- Ti2NiPtGe2 (P-6m2): ML-r²SCAN predicted band gap including spin-orbit coupling 0.0 eV
- ScGaO (Fdd2): ML-r²SCAN predicted band gap including spin-orbit coupling 0.0 eV